Estimates, from a fitted model

ML-estimated band-gap energy [eV]:
La4PSbCl6: 1.7
Be0.5Zn0.5O: 5.2
AgCl0.99Br0.01: 3.2
CMnP0.66V0.34O4: 2.9
MnBiSe: 0.61
Zr2Nb2Tl2S11: 1.3
Na2AgSbTe3: 1.1
LaPr3MoO9: 2.9
PbTe0.55Se0.21K0.14S0.1: 0.53
V3Bi(CO4)3: 1.9
Cd0.8Ca0.2S: 2.7
Cs2PbI0.5Cl5.5: 2.8
YLuS3: 2.5
Ba4RhTaO8: 2.0
BaHoAgTe3: 1.4
BaMnSeO4: 3.7
Ba2LiGa4Fe3O13: 2.5
V2Tl3KO12: 2.4
Cs2AgBiBr0.21I5.79: 1.8
ErTeI: 2.2
BiP2H18C6Cl3: 3.6
CdZnSn2Sb4: 0.23
Sr2Zn0.95Cu0.05S3: 3.0
Sr2NdNbO6: 3.9